Surrogate-model predictions for materials that may not exist.

## (112̄0)-oriented Al₄CdSb₄S surface [R3m, #160]
ML-r2SCAN+rVV10 results
valence band maximum below the vacuum level: 5.21 eV